Crystal; Space group; System; Functional; Remark; Result
RuWO4N; C2; -; ML-r2SCAN meta-GGA; -; high-frequency dielectric constant 12.4
Pb3Ti2S2O7; P-1; interstitial Ti (Ti_i); ML-HSE06 hybrid DFT; further charges may be stable; E(+/0) - E_VBM 2.01 eV
SrZnO2(100) (Pnma)/Lu2SiO5(11-1) (C2/c) heterojunction; -; -; ML-r2SCAN+rVV10 with HSE06 band edges; -; valence-band edge of the film above that of the substrate 1.21 eV
Ga2Co4MgHf; P4/mmm; -; ML-r2SCAN meta-GGA; -; B0 138 GPa